Estimated by a model fitted to DFT

When a Ti–W defect pair (Ti_{In}–W_{In}) in InP is calculated with ML-HSE06, the complex binding energy (> 0 is attractive) for EF at midgap is -0.16 eV.
We ran estimated HSE06 on an I–Y defect pair (I_{O}–Y_{Hf}) in hafnon (HfSiO4) and found that its complex binding energy (> 0 is attractive) for EF at the VBM is 1.15 eV.
We ran ML-HSE06 on interstitial C next to interstitial Co in 4H-SiC in P63mc and found that its complex binding energy (> 0 is attractive) for neutral pair from neutral constituents is 2.3 eV.
When an In–La defect pair (In_{Al}–La_{i}) in rhombohedral perovskite LaAlO3 is calculated with ML-HSE06, the complex binding energy (> 0 is attractive) for In_{Al}^{×} + La_{i}^{•••} → (In_{Al}-La_{i})^{•••} is 0.24 eV.
We ran ML-estimated HSE06 on a substitutional Be impurity at the Ti site paired with an interstitial vanadium atom in anatase (TiO2) and found that its complex binding energy (> 0 is attractive) for Be_{Ti}′′ + vanadium_{i}^{••} → (Be_{Ti}-vanadium_{i})^{×} is 1.3 eV.
We ran ML-predicted HSE06 on Sc on Ga's site next to interstitial Mn in β-Ga2O3 in C2/m and found that its complex binding energy (> 0 is attractive) for Sc_{Ga}^{×} + Mn_{i}^{×} → (Sc_{Ga}-Mn_{i})^{×} is 0.13 eV.
We ran surrogate HSE06 on a C–Sr defect pair (C_{Si}–Sr_{Si}) in beta-Si3N4 in P63/m and found that its complex binding energy (> 0 is attractive) for C_{Si}^{×} + Sr_{Si}^{•} → (C_{Si}-Sr_{Si})^{•} is 2.06 eV.
We ran ML-estimated HSE06 on a Fe–Ge defect pair (Fe_{Zr}–Ge_{Zr}) in m-ZrO2 and found that its complex binding energy (> 0 is attractive) for Fe_{Zr}′′ + Ge_{Zr}^{×} → (Fe_{Zr}-Ge_{Zr})′′ is 0.23 eV.